Rough figures, taken from calculations and perturbed at random

monoclinic zirconia [P21/c, No. 14], Hf_Zr–V_Zr pair by approximate HSE06 (remark: the host may rearrange around Hf_Zr–v_Zr(0); Hf_Zr–v_Zr can rearrange into a lower defect; the host may rearrange around v_Zr(0); v_Zr can rearrange into a lower defect) -> pairing energy (Hf_Zr[0] + V_Zr[0] ⇌ (Hf_Zr-V_Zr)[0], isolated defects minus complex) -0.11 eV
yttrium oxyfluoride [R-3m, No. 166], interstitial Fe diffusion, rhombohedral, +1 charge state, unpaired electrons: 3 by approximate HSE06 -> migration barrier in the (0 0 1) plane 2.81 eV
2H-MoS2 [P63/mmc], C on S's site next to O on S's site by approximate HSE06 (remark: C_S–O_S(0) has its parts in two layers; C_S–O_S(-1) has its parts in two layers) -> (-1/0) defect level above the top of the valence band 0.48 eV
tin dioxide [P42/mnm, No. 136], interstitial As diffusion, rutile, +3 charge state by approximate HSE06 (remark: r2SCAN's barrier changed by -0.36 eV from the smaller supercell to the larger, so it may not be converged in the cell's size) -> migration barrier for 3D percolation 1.73 eV
cubic diamond (carbon), Al_C–V_C pair by approximate HSE06 (remark: Al_C–v_C(-3) may not be converged) -> (-3/-2) defect level above the top of the valence band 3.9 eV
magnesium oxide, Ga_Mg–Na_Mg pair by approximate HSE06 -> pairing energy (Ga_Mg[-1] + Na_Mg[-1] ⇌ (Ga_Mg-Na_Mg)[-2], isolated defects minus complex) -0.16 eV
gallium nitride, Ge_Ga–H_i pair by approximate HSE06 -> pairing energy (neutral defects, isolated defects minus complex) 1.45 eV
4H-silicon carbide, V_C–V_C pair by approximate HSE06 -> (-2/-1) defect level above the top of the valence band 2.54 eV